Surrogate-model predictions

## hexagonal TiSe(10-10)/tetragonal CuGaSe2(101) stack
estimated r2SCAN+rVV10 results
remark: this method failed a lab check: work of separation
W_sep: 0.6 J/m²

## cubic LaN(100)/tetragonal BaTe3(001) stack
estimated r2SCAN+rVV10 results
W_sep: 0.8 J/m²

## P63/mmc Ti3Al(0001) on I-42d CuInS2(103)
estimated r2SCAN+rVV10 results
remark: this method failed a lab check: work of separation
W_sep: 3.1 J/m²

## orthorhombic Pd3B(010)/orthorhombic V6Si5(010) stack
estimated r2SCAN+rVV10 results
W_sep: 3.7 J/m²

## hexagonal Sr(10-10)/monoclinic MgV2O6(10-1) stack
estimated r2SCAN+rVV10 results
remark: this method failed a lab check: work of separation
W_sep: 2.4 J/m²

## cubic YPd3(100)/tetragonal Ba2ZnN2(101) stack
estimated r2SCAN+rVV10 results
remark: this method failed a lab check: work of separation
W_sep: 0.9 J/m²

## orthorhombic Ir2Si(001)/cubic ScSb(100) stack
estimated r2SCAN+rVV10 results
W_sep: 2.3 J/m²

## fluorite CaF2(110)/orthorhombic ZrGeTe4(010) stack
estimated r2SCAN+rVV10 results
W_sep: 0.2 J/m²

## cubic Ti2C(111)/bcc Cs(110) stack
estimated r2SCAN+rVV10 results
W_sep: 0.9 J/m²

## trigonal PtS2(0001)/orthorhombic Cd2GeAs4(100) stack
estimated r2SCAN+rVV10 results
W_sep: 0.4 J/m²

## FeB-type ZrGe(001)/fcc Pt(111) stack
estimated r2SCAN+rVV10 results
W_sep: 3.8 J/m²

## Pm-3n Nb3Pt(110) on Pnma Na2S5(011)
estimated r2SCAN+rVV10 results
remark: this method failed a lab check: work of separation
W_sep: 4.2 J/m²

## cubic LaMg(100)/pyrite-type PtAs2(100) stack
estimated r2SCAN+rVV10 results
remark: this method failed a lab check: work of separation
W_sep: 2.7 J/m²

## Cmcm CrB(111) on Fm-3m Ni(111)
estimated r2SCAN+rVV10 results
W_sep: 4.5 J/m²

## I41/amd WB(001) on P4/nmm ZrSiS(001)
estimated r2SCAN+rVV10 results
W_sep: 1 J/m²

## R-3m Bi(0001) on Fm-3m Xe(111)
estimated r2SCAN+rVV10 results
remark: this method failed a lab check: work of separation
W_sep: 0.2 J/m²

## Heusler Co2MnSn(111)/monoclinic Ba2Bi2O5(10-1) stack
estimated r2SCAN+rVV10 results
remark: this method failed a lab check: work of separation
W_sep: 1.7 J/m²

## Pm-3m YbPd(110) on P63/mmc BaAgSb(10-10)
estimated r2SCAN+rVV10 results
remark: this method failed a lab check: work of separation
W_sep: 1.1 J/m²

## D03 LaMg3(111)/zircon-type CaCrO4(110) stack
estimated r2SCAN+rVV10 results
remark: this method failed a lab check: work of separation
W_sep: 1.9 J/m²

## hexagonal Re(10-10)/tetragonal Ta2B(001) stack
estimated r2SCAN+rVV10 results
W_sep: 5.8 J/m²

## I41/amd Sn(110) on R-3m NaInSe2(01-12)
estimated r2SCAN+rVV10 results
remark: this method failed a lab check: work of separation
W_sep: 0.5 J/m²

## orthorhombic CsS(010)/tetragonal HgI2(001) stack
estimated r2SCAN+rVV10 results
W_sep: 0.3 J/m²

## hexagonal YCu5(10-10)/413 MAX phase AlTi4N3(0001) stack
estimated r2SCAN+rVV10 results
W_sep: 3.6 J/m²

## tetragonal Ti5Te4(100)/olivine-type Ca2GeO4(010) stack
estimated r2SCAN+rVV10 results
remark: this method failed a lab check: work of separation
W_sep: 0.7 J/m²

## trigonal Sc2C(0001)/rhombohedral MgPSe3(0001) stack
estimated r2SCAN+rVV10 results
remark: this method failed a lab check: work of separation
W_sep: 2.7 J/m²

## cubic ZrB12(100)/ferroelectric orthorhombic HfO2(100) stack
estimated r2SCAN+rVV10 results
remark: this method failed a lab check: work of separation
W_sep: 2.3 J/m²

## Pnma SnSe(100) on F-43m TbNiSb(110)
estimated r2SCAN+rVV10 results
W_sep: 1 J/m²

## MgTiO3(10−14) with a CuAu(101) overlayer
estimated r2SCAN+rVV10 results
remark: this method failed a lab check: a work of adhesion's change between two substrates
W_sep: 0.8 J/m²

## P6/mmm LaCu2(10-11) on Fm-3m NbC(100)
estimated r2SCAN+rVV10 results
W_sep: 2.1 J/m²

## Sr2TiO4(001) with an Ir(001) overlayer
estimated r2SCAN+rVV10 results
remark: this method failed a lab check: a work of adhesion's change between two substrates
W_sep: 1.3 J/m²

## tetragonal PdS(001)/orthorhombic Te2SO7(010) stack
estimated r2SCAN+rVV10 results
W_sep: 0.2 J/m²

## A15 Nb3Au(110)/orthorhombic YGe(010) stack
estimated r2SCAN+rVV10 results
W_sep: 3.2 J/m²